Rough figures, taken from calculations and perturbed at random

crystal & symmetry & case & functional & remark & result \\
\hline
wurtzite GaN & P63mc & Fe on Ga's site next to O on N's site & approximate HSE06 & - & transition level above valence band (+1/0) 2 eV \\
ferroelectric orthorhombic hafnium oxide & - & Sc–Zr complex (Sc$_{\mathrm{Hf}}$–Zr$_{\mathrm{Hf}}$) & approximate HSE06 & - & binding energy (positive if they attract) (between neutral defects) 0.37 eV \\
HfZrO4 & Pc & Co migration by the interstitial mechanism, ordered ferroelectric, charge 0, unpaired electrons: 1 & approximate r²SCAN & - & migration barrier (along [1 0 0]) 1.35 eV \\
h-BN & P63/mmc & Be on B's site next to N on B's site & approximate HSE06 & - & binding energy (positive if they attract) (between neutral defects) 2.78 eV \\
monoclinic ZrO2 & P21/c & Ca on Zr's site next to Nb on Zr's site & approximate HSE06 & the host may rearrange around Ca_Zr–Nb_Zr(+1); the host may rearrange around Ca_Zr(0) & binding energy (positive if they attract) (Ca_Zr(0) + Nb_Zr(+1) → Ca_Zr–Nb_Zr(+1)) 0.34 eV \\
α-alumina & - & Cl–Ga complex (Cl$_{\mathrm{O}}$–Ga$_{\mathrm{Al}}$) & approximate HSE06 & the host may rearrange around Cl_O(-1); some electrons of Ga_Al(-2) may be the host's own & binding energy (positive if they attract) (Fermi level at the conduction band's bottom) 1.5 eV \\
rutile titanium dioxide & P4$_2$/mnm & Vac$_{\mathrm{Ti}}$-mediated Ge$_{\mathrm{Ti}}$ diffusion, net charge -4 & approximate r²SCAN & - & migration barrier (along [0 0 1]) 1.32 eV \\
beta-Ga2O3 & C2/m & In on Ga's site next to N on O's site & approximate HSE06 & In_Ga–N_O(+5) can rearrange into a lower defect; the host may rearrange around In_Ga–N_O(+5); In_Ga–N_O(+5) may not be converged; In_Ga–N_O(+4) can rearrange into a lower defect; In_Ga–N_O(+4) has rearranged away from the named sites; In_Ga–N_O(+4) may not be converged; the host may rearrange around In_Ga–N_O(+4) & transition level above valence band (+5/+4) 0.18 eV \\